# Properties predicted by machine learning for real and hypothetical materials

| crystal | symmetry | method | bulk modulus [GPa] |
|---|---|---|---|
| Sr4La6Y15Si30 | P-3m1 | ML-r2SCAN+rVV10 | 78 |
| Zr2Nb12Sb3SeS13 | Amm2 | ML-PBEsol | 105 |
| CaGa2Ni9 | R-3m | ML-r²SCAN | 159 |
| ZrMn3Sn4Sb8Ir2Pt6 | Amm2 | ML-r²SCAN | 120 |
| Sc2H3 | R-3c | ML-r²SCAN | 93 |
| CsMn2Pb4 | Imm2 | ML-r2SCAN+rVV10 | 25.1 |
| Mg3Al4Cr4SnS16 | P63/mmc | ML-r2SCAN+rVV10 | 77 |
| MnNBr | R3 | ML-r²SCAN | 21.7 |
| Li3NbMo2Os2Ir4 | Immm | ML-r2SCAN+rVV10 | 251 |
| MgHgSn2P4 | I-4 | ML-r²SCAN | 64 |
| Ba5Nb4O15 | I4/mmm | ML-PBEsol | 122 |
| Sr9Ir5C24 | R-3c | ML-r²SCAN | 103 |